# Approximate values from a learned model for known or invented materials (not first-principles results)

WBr2Cl2 (C2/m); ML-r2SCAN+U+rVV10; conduction-band effective mass: 3.8 m_e
Mo3Te4 (R-3), (10-11) surface; ML-r2SCAN meta-GGA; adsorption energy E_ads of O at the r2SCAN level: 0.75 eV
CuIn₃P₂Te₂ (Cmm2); ML-r2SCAN meta-GGA; ΔHf: -0.34 eV/atom
FeMg5 (I4/mcm), Fe and Mg on each other's sites, charge: 0; ML-r2SCAN meta-GGA; antisite pair formation energy (nearby sites): 0.60 eV
ordered CuIn₀.₈₇₅Al₀.₁₂₅SeS (101̄) (C2); ML-r2SCAN meta-GGA; γ_surf: 0.48 J/m²
Ta₃Zn₂SiN (P2₁/m); ML-r2SCAN meta-GGA; bulk modulus B0: 206 GPa
glassy (Al₂O₃)₀.₄₉₂(MgO)₀.₄₆₂(In₂O₃)₀.₀₄₆; ML-r2SCAN meta-GGA (remark: a learned potential made the glass); εs: 9.2
glassy (K₂O)₀.₇₃₉(ZrO₂)₀.₂₆₁; ML-r2SCAN with HSE06's shift (remark: a learned potential made the glass; this method failed a lab check); estimated E_Tauc: 3.37 eV
TiSi₂(001) [Fddd]/tetragonal Tb₂O₂Te(102) interface; ML-r2SCAN+rVV10 with HSE06 band edges (remark: this method failed a lab check; 4f levels left out); ΦBn: 0.50 eV
CeAlBO5 (P21/c); ML-r2SCAN meta-GGA; electronic dielectric permittivity εel (r2SCAN meta-GGA): 4.58
Ti₃VSi₄ (P2₁2₁2); ML-r2SCAN meta-GGA; estimated bandgap energy: 0.00 eV
glassy Si₂₀Sb₄Se₇₆ (at.%); ML-r2SCAN+D3 (remark: a learned potential made the glass); estimated bandgap energy with band tails omitted: 1.87 eV